Learned estimates of DFT results for known or invented materials (not simulated directly):

Calculations on PtPd2S6 [C2/m] with ML-r2SCAN+rVV10 shifted to the HSE06 gap yield an index of refraction at 589 nm of 4.70.